{"compound": "non-crystalline Ba0.19Si0.81", "method": "ML-r2SCAN+rVV10", "remark": "a learned potential made the glass", "formation energy [eV/atom]": -0.15}